GeIr$_2$O$_6$ in C2/m
functional: ML-DFT-r2SCAN
universal anisotropy index: 2.13

Ir$_2$MgSc$_2$ in P$\bar{3}$
functional: ML-DFT-r2SCAN
universal anisotropy index: 0.61